# Approximate values from a learned model for known or invented materials

[ML-r2SCAN+rVV10 with HSE06 band edges] Ru(11-20)/MoS2 monolayer (remark: this method failed a lab check): Φ_Bn = 0.95 eV
[ML-r2SCAN+rVV10 with HSE06 band edges] Pd(100)/BiOBr monolayer (remark: this method failed a lab check): Φ_Bn = -0.23 eV
[ML-r2SCAN+rVV10 with HSE06 band edges] monolayer HfSe2 on NiAl(110) (remark: this method failed a lab check): Φ_Bn = 0.24 eV
[ML-r2SCAN+rVV10 with HSE06 band edges] Al(100)/SnS2 monolayer (remark: this method failed a lab check): Φ_Bn = 0.71 eV
[ML-r2SCAN+rVV10 with HSE06 band edges] CoSi2(110)/WSe2 monolayer (remark: this method failed a lab check): Φ_Bn = 0.86 eV
[ML-r2SCAN+rVV10 with HSE06 band edges] monolayer PtSe2 on Ru(10-10) (remark: this method failed a lab check): Φ_Bn = 1.32 eV
[ML-r2SCAN+rVV10 with HSE06 band edges] monolayer PtTe2 on Ru(10-10) (remark: this method failed a lab check): Φ_Bn = 1.10 eV
[ML-r2SCAN+rVV10 with HSE06 band edges] Mo(111)/phosphorene monolayer (remark: this method failed a lab check): Φ_Bn = 0.85 eV